Surrogate-model predictions

HfO2 in Pca2_1, diffusion of the N_O-Vac_O complex, polar orthorhombic, 1+ charge state by ML-predicted r2SCAN → migration barrier 1.41 eV
2H-WSe2 in P6_3/mmc, In-vacancy pair (In_W–Vac_Se) by ML-HSE06 (remark: shallow levels aren't counted) → transition level ε(0/2−) measured from the VBM 0.57 eV
4H-SiC, Au-N pair (Au_C–N_C) by estimated HSE06 → E_b for (Au_C-N_C)^1+ from Au_C^0 + N_C^1+ (isolated defects minus complex) 0.49 eV
zincite (ZnO), Mo-Cr pair (Mo_Zn–Cr_i) by ML-HSE06 (remark: shallow levels aren't counted) → transition level ε(3+/2+) measured down from the CBM 1.62 eV
CdTe in F-43m, W hopping between interstitial positions, zinc-blende, 4+ charge state by ML-predicted r2SCAN → migration barrier 1.42 eV
wurtzite GaN in P63mc, C on N's site next to Zr on Ga's site by estimated HSE06 → E_b for Fermi level in the middle of the gap (isolated defects minus complex) 0.5 eV
beta-Si3N4 in P63/m, B on Si's site next to Li on Si's site by estimated HSE06 (remark: shallow levels aren't counted) → transition level ε(0/1−) measured from the VBM 1.02 eV
tetragonal SrTiO3 in I4/mcm, Si-H pair (Si_Sr–H_i) by ML-HSE06 → E_b for neutral pair from neutral constituents (isolated defects minus complex) 0.8 eV
zincblende GaAs, Se-Si pair (Se_As–Si_Ga) by ML-predicted HSE06 → E_b for neutral pair from neutral constituents (isolated defects minus complex) -0.1 eV
rutile GeO2, Fe-Zr pair (Fe_Ge–Zr_Ge) by ML-predicted HSE06 → E_b for (Fe_Ge-Zr_Ge)^0 from Fe_Ge^0 + Zr_Ge^0 (isolated defects minus complex) 0.27 eV
cubic Sc2O3 in Ia-3, Sr on Sc's site next to W on Sc's site by ML-predicted HSE06 → E_b for (Sr_Sc-W_Sc)^1- from Sr_Sc^1- + W_Sc^0 (isolated defects minus complex) 0.17 eV
In2O3 in Ia-3, diffusion of the Ba_In-Vac_In complex, bixbyite, 4- charge state by ML-r2SCAN → migration barrier 2.45 eV